Estimates, from a fitted model

ML-estimated average atomic volume [Å³]:
Ho2S3O12 = 14.57
RbZrF5 = 15.92
CsNdV2O7 = 17.07
W4C4N2Cl3O4 [P21/c] = 16.89
Ba5In4Bi6 = 36.5
Ba2CaMoS6 = 25.2
BaGd2Cl = 34.4
CsFeNb2O7 = 15.93